A fitted model's guesses for real and hypothetical materials (not calculations):

ML-r2SCAN+U run on Y3Cr5Co3AsO24 in Imm2, no. 44, at a temperature of 300 K finished: frequency at 50% cumulative lattice thermal conductivity = 69.0 cm⁻¹